This document contains no calculations or measurements, only machine-learned estimates of what each named method would give. Some random noise has been added.

Next is Be occupying one Si site at the boundary between Si(111) and a film of Ga (α-gallium) (remark: an idealized interface), where ML-r2SCAN puts the interfacial dopant segregation energy at about -0.4 eV.
With ML-HSE06, the neutral binding energy (referenced to the two isolated neutral defects, positive if pairing is favoured) for Fe at an interstitial site and the Ta_i defect in adjacent positions in the GaN (P63mc) lattice is 1.9 eV.
The table lists the ML-HSE06 binding energy (cost of moving the two defects far apart, all species neutral) for C on the O sublattice adjacent to Au at an interstitial site in bixbyite In2O3 as 1.0 eV.
The ML-HSE06 functional places the pair binding strength (energy by which the neutral pair lies below its separate neutral constituents) for a single P atom replacing Si next to Ca substituting for Si in zircon, ZrSiO4 at 5.54 eV.
[ML-r2SCAN] The dopant segregation energy (positive if the dopant prefers the semiconductor interior to every interface site) for a single Zr interstitial located at the Ge(001)/CoSi boundary (remark: an idealized interface) is -3.3 eV.
Result for InP (F-43m) containing N substituting for P and an interstitial Fe atom as nearest neighbours, ML-HSE06 level, defect-pair binding energy (all species neutral, positive for attraction): 0.8 eV.
With the ML-r2SCAN functional, the relaxed adhesion energy (work per area to split the interface, minimized over which surface keeps the impurity) for Cr(110) on VN(110) (rock salt structure) with O at a coverage of 0.17 ML between them (remark: not checked against measurements) works out to 3.4 J/m².
Entry for the nearest-neighbour pair of interstitial Sc and Ni on the Cd sublattice in CdTe (F-43m): ML-HSE06 binding energy (neutral pair relative to its separate neutral parts, positive if bound) = 2.0 eV.
As for the first-neighbour pair formed by a single Ca atom replacing Si and interstitial Al in SiGe, the pairing energy (isolated neutral defects minus neutral pair, positive if bound) with ML-HSE06 comes out at 3.1 eV.
For a single Te atom replacing Si sitting between the NiGa (CsCl type) film and the SiGe(001) surface (remark: an idealized interface), we find the ML-r2SCAN best-site segregation energy to be -1.91 eV.
With exchange and correlation described by ML-HSE06, the total vacancy-dopant binding energy for the vacancy-dopant cluster BZn2V in Si (remark: all defects neutral) is 4.0 eV.
Q: What is the ML-r2SCAN+rVV10 relaxed film-substrate work of separation for Ta(110) bonded to MgAl2O4(001) (spinel structure) with 4.6e14 N atoms per square centimetre in between (remark: this method failed a lab check: a work of adhesion's change between two substrates)? A: about 0.66 J/m2.
Question: For an extra Al atom between lattice sites held at a complex of one vacancy and one Bi on adjoining lattice sites in Si (Fd-3m), what is the neutral-interstitial binding energy in ML-HSE06? Answer: 5.20 eV.
Question: For a single Ni interstitial in the interfacial region of VPt2/Si(110) (remark: an idealized interface), what is the segregation energy (negative when the best interface site is more stable than a site inside the semiconductor) in ML-r2SCAN? Answer: -1.2 eV.
The short answer is that the ML-HSE06 neutral-pair binding energy for a single Br atom replacing O in the first coordination shell of Cu substituting for Sn in SnO2 (P42/mnm) is 3.5 eV.
